Estimated by a model fitted to DFT

ML-predicted HSE06 hybrid DFT gives diffusion of interstitial W in zinc-blende CdTe (F$\bar{4}$3m) (doubly positive) a migration barrier of 0.87 eV.
surrogate r2SCAN meta-GGA gives Ge migration by the interstitial mechanism in GaSb (F-43m) (zinc-blende, charge 0) a migration barrier of 0.59 eV.